Estimates, from a fitted model

# ML-estimated fundamental band gap [eV]
Cu<sub>1.85</sub>Zn<sub>0.66</sub>Cd<sub>0.11</sub>Mg<sub>0.33</sub>SnS<sub>4.1</sub> (space group I-4, #82), 1.5
Pb<sub>0.25</sub>Fe<sub>0.75</sub>Cl<sub>2</sub>, 3.3
ErBiFe2O6 (space group Pnma), 1.8
F<sub>0.02</sub>Br<sub>0.98</sub>, 2.0
Ba<sub>2</sub>NF, 1.9
DyAgTe<sub>1.92</sub>O<sub>0.08</sub>, 1.2
Al<sub>0.47</sub>In<sub>0.53</sub>Sb<sub>0.06</sub>As<sub>0.94</sub>, 1.4
Rb<sub>1.9</sub>N<sub>0.1</sub>H<sub>0.48</sub>TeCl<sub>6</sub>, 2.6
Ca<sub>6</sub>Ga<sub>2</sub>H<sub>9</sub>I<sub>9</sub>, 4.2
Cd<sub>0.5</sub>Ca<sub>0.5</sub>Te, 1.9
Rb0.4K0.6I, 5.7
Zn<sub>2</sub>WTeO<sub>7</sub>, 4.1
Co3CsO9Zn4, 1.7
KCaAsO4, 5.4
V2Tl4Se11 (space group P-1), 1.1
Mg0.7Be0.3Al2S4 (space group Pnma), 4.2
CsGeF<sub>3</sub>, 5.2
V<sub>3</sub>Zn<sub>4</sub>Cu<sub>2</sub>S<sub>6</sub>O<sub>25</sub>, 2.5
DySBr, 3.6
K<sub>3</sub>ZnNCl<sub>3.94</sub>O<sub>3</sub>F<sub>0.06</sub>, 4.1
Sr<sub>3</sub>As<sub>0.8</sub>B<sub>1.2</sub>O<sub>2.76</sub>, 2.6
CsK3CdGe3Br12, 2.8
Li<sub>1.99</sub>Ag<sub>0.01</sub>ZnSnTe<sub>4</sub>, 1.1
RbScSe2, 2.4